As20Se12Si17Te51 glass by ML-hybrid DFT (HSE06) (remark: a learned potential made the glass) => predicted energy gap excluding band tails 1.67 eV
amorphous As23Sb14Ge21Te34Ga8 by ML-hybrid DFT (HSE06) (remark: a learned potential made the glass) => predicted energy gap excluding band tails 1.36 eV
Ge12S78Sb5Te5 glass by ML-r²SCAN+D3 (remark: a learned potential made the glass) => predicted energy gap excluding band tails 1.95 eV
Si0.39Y0.35Ta0.26OxNy glass (N/(N+O) = 0.14) by ML-hybrid DFT (HSE06) (remark: a learned potential made the glass) => predicted band gap (tail states included) 4.29 eV
La0.86Sr0.14O1.43 glass by ML-hybrid DFT (HSE06) (remark: a learned potential made the glass) => predicted band gap (tail states included) 4.47 eV
amorphous Si15Ge7Te78 by ML-r²SCAN+D3 (remark: a learned potential made the glass) => predicted energy gap excluding band tails 1.06 eV
amorphous Si47Al41Ti12 oxide by ML-hybrid DFT (HSE06) (remark: a learned potential made the glass) => predicted band gap (tail states included) 4.46 eV
Si0.48Mg0.23Y0.22Ti0.07O1.66 glass by ML-hybrid DFT (HSE06) (remark: a learned potential made the glass) => predicted band gap (tail states included) 4.79 eV
As28Ge25S9Se38 glass by ML-hybrid DFT (HSE06) (remark: a learned potential made the glass) => predicted energy gap excluding band tails 2.00 eV
Si0.78Sr0.22OxNy glass (N/(N+O) = 0.14) by ML-hybrid DFT (HSE06) (remark: a learned potential made the glass) => predicted band gap (tail states included) 4.61 eV
amorphous As26Mg22Se28Te24 by ML-r²SCAN+D3 (remark: a learned potential made the glass) => predicted energy gap excluding band tails 1.62 eV
Al0.63Y0.13Si0.13Ta0.11O1.675 glass by ML-DFT (r2SCAN) (remark: a learned potential made the glass) => predicted band gap (tail states included) 4.14 eV
amorphous Ga15As10Te75 by ML-r²SCAN+D3 (remark: a learned potential made the glass) => predicted energy gap excluding band tails 0.93 eV
As41Ga6Te53 glass by ML-hybrid DFT (HSE06) (remark: a learned potential made the glass) => predicted energy gap excluding band tails 1.35 eV
As13Se57Te30 glass by ML-hybrid DFT (HSE06) (remark: a learned potential made the glass) => predicted energy gap excluding band tails 1.61 eV
As7Ge54Se39 glass by ML-hybrid DFT (HSE06) (remark: a learned potential made the glass) => predicted energy gap excluding band tails 1.62 eV